# ML estimates for known or invented materials (not calculations)

compound  symmetry  method  imaginary part of the interband dielectric function at 3 eV
intermetallic Ti2Cu4ZnAl  P-3m1, No. 164  ML-DFT (r2SCAN)  14.1